Rough figures, taken from calculations and perturbed at random

With approximate HSE06, we obtain for a complex of substitutional N on the O site and Si at a site normally held by Ge at nearest-neighbour separation in rutile GeO2 [P42/mnm] (remark: N_O–Si_Ge(+4) has rearranged away from the named sites) a transition level above valence band (+4/0) of 0.56 eV.